{"compound": "a-Ta0.87Ti0.08Ga0.05Ox", "method": "ML-r2SCAN+rVV10", "remark": "a learned potential made the glass", "Young's modulus (Y) [GPa]": 91}
{"compound": "PrCo3Cu2", "space_group": "P6/mmm", "method": "ML-r2SCAN", "formation energy per atom [eV atom⁻¹]": 0.00}
{"compound": "amorphous Y39Al35La18Ta8 oxide", "method": "ML-r2SCAN", "remark": "a learned potential made the glass", "energy of formation (E_form) [eV atom⁻¹]": -3.46}
{"compound": "triclinic ZnIn2TeO3", "space_group": "P1", "system": "In vacancy, in the growth limit that most favours this defect", "method": "ML-r2SCAN+rVV10 with HSE06 band edges", "remark": "further charges may be stable", "formation energy with the Fermi level at midgap [eV]": 3.29}
{"compound": "cubic ZrPd2Au", "space_group": "Fm-3m", "method": "ML-r2SCAN", "estimated band-gap energy [eV]": 0.00}
{"compound": "monoclinic AcSe2", "space_group": "P21/c", "method": "ML-r2SCAN+rVV10", "hole effective mass [m_0]": 0.320}
{"compound": "MnTa2S6", "space_group": "P-1", "system": "Hf on Ta's site", "method": "an ML model of the study of a defect (r2SCAN, against HSE06's band edges)", "remark": "further charges may be stable", "E_form (mid-gap Fermi level, growth conditions favoring the defect) [eV]": 0.36}
{"compound": "triclinic Eu6MgO4(AsO4)4", "space_group": "P-1", "method": "ML-HSE06", "static k value": 12.8}
{"compound": "SrTi0.5Sn0.5O3–Ca0.5Sr0.5ZrO3 heterointerface (substrate: SrSnO3(001))", "method": "an ML model of a dielectric-dependent hybrid + SOC", "remark": "this method failed a lab check", "barrier height for holes going from SrSn0.5Ti0.5O3 to Sr0.5Ca0.5ZrO3 [eV]": 0.26}
{"compound": "tetragonal ZnSc4", "space_group": "I-4", "method": "ML-r2SCAN", "bulk elastic modulus [GPa]": 60}
{"compound": "NiAl(110) bonded to Sn-terminated orthorhombic perovskite-type SrSnO3(010)", "method": "ML-r2SCAN+rVV10", "remark": "this method failed a lab check", "work of separation (WoS) [J m-2]": 2.00}
{"compound": "hexagonal Li2In6Sc", "space_group": "P6/mmm", "method": "ML-r2SCAN", "bulk elastic modulus [GPa]": 45.9}
{"compound": "rhombohedral Li4PdP2S8", "space_group": "R-3m", "method": "ML-r2SCAN", "hole effective mass [m_0]": 1.65}
{"compound": "monoclinic LuGa3O6", "space_group": "P21/c", "method": "ML-r2SCAN+rVV10", "modulus of rigidity (G) [GPa]": 80}
{"compound": "Si(100)–ScRh3 interface, with interfacial Pt", "method": "ML-r2SCAN with HSE06 band edges", "remark": "this method failed a lab check", "n-type Schottky barrier height [eV]": 0.58}
{"compound": "monoclinic CuSe", "space_group": "P21/c", "method": "ML-r2SCAN+D4", "bulk elastic modulus [GPa]": 57}
{"compound": "CaGa2Si2As2", "space_group": "R-3m", "system": "(10-14) surface, from the bulk band edges", "method": "ML-HSE06", "ionization potential (IP) [eV]": 3.76}
{"compound": "tetragonal La2Ru3Al5", "space_group": "I4/mmm", "system": "(101)-oriented surface", "method": "ML-RPBE", "RPBE-calculated adsorption energy E_ads for CO [eV]": -2.14}
{"compound": "tetragonal KBa2MgMn4As5", "space_group": "P4mm", "system": "(110)-oriented surface, from the bulk band edges", "method": "ML-r2SCAN+rVV10", "ionization potential (IP) [eV]": 3.48}
{"compound": "Ba2Rh2Au", "space_group": "Immm", "method": "ML-r2SCAN", "Drude plasma energy ħΩ_p [eV]": 3.28}
{"compound": "a-Te0.42S0.33Sb0.19Si0.06", "method": "ML-r2SCAN with HSE06's shift", "remark": "a learned potential made the glass; this method failed a lab check", "estimated Tauc gap energy ET [eV]": 0.83}
{"compound": "Ag0.5K0.5TaO3–Ba0.5Sr0.5Sn0.75Ge0.25O3 heterointerface (substrate: Sr0.5Pb0.5TiO3(001))", "method": "an ML model of a dielectric-dependent hybrid + SOC", "remark": "this method failed a lab check", "barrier height for holes going from K0.5Ag0.5TaO3 to Ba0.5Sr0.5Sn0.75Ge0.25O3 [eV]": 0.53}
{"compound": "Ta3Zn2C2", "space_group": "P63/mmc", "system": "(0001) surface", "method": "ML-r2SCAN", "specific surface energy [J m-2]": 1.24}
{"compound": "a-Te-Ti (40 at.% Ti, balance Te)", "method": "ML-r2SCAN+rVV10", "remark": "a learned potential made the glass", "mass density ρm [g/cm^3]": 5.21}
{"compound": "a-C0.46Ta0.36B0.18 (mass density 2.536 g cm⁻³)", "method": "ML-r2SCAN+rVV10", "remark": "a learned potential made the glass", "Young's modulus (Y) [GPa]": 299}
{"compound": "KWSbO6", "space_group": "Cmmm", "method": "ML-r2SCAN", "ε∞ (r2SCAN)": 3.86}
{"compound": "trigonal ordered MoAl0.5In1.5", "space_group": "P3212", "system": "(11-20)-oriented surface", "method": "ML-r2SCAN", "electron work function [eV]": 4.25}
{"compound": "rhombohedral Hg5Sb6", "space_group": "R-3m", "system": "(0001)-oriented surface", "method": "ML-r2SCAN", "DFT-r2SCAN NH3 adsorption energy [eV]": -0.46}
{"compound": "amorphous SiO2/HfO2 with a mixed-oxide dipole layer (50% Eu, 50% Pm)", "method": "ML-r2SCAN", "remark": "a learned potential made the glass; this method failed a lab check; the HfO2 is largely crystalline", "shift in threshold voltage [V]": -0.494}
{"compound": "a-Mg0.71Ta0.29O1.44", "method": "ML-r2SCAN+rVV10", "remark": "a learned potential made the glass", "mass density ρm [g/cm^3]": 5.38}
{"compound": "triclinic Ag3Cu3P2S8", "space_group": "P1", "method": "ML-HSE06", "optical dielectric constant": 6.40}
{"compound": "hexagonal SrHfSi3O9", "space_group": "P-6c2", "system": "migration of the Sr vacancy, ion charge: 2, path: the easiest", "method": "ML-HSE06 on a learned potential's paths", "activation energy for migration [eV]": 1.81}